Surrogate-model predictions

* Pb(111) bonded to rutile-type SiO2(100): estimated r2SCAN+rVV10 (remark: this method failed a lab check: a work of adhesion's change between two substrates) ideal work of separation (W_sep) 0.37 J/m^2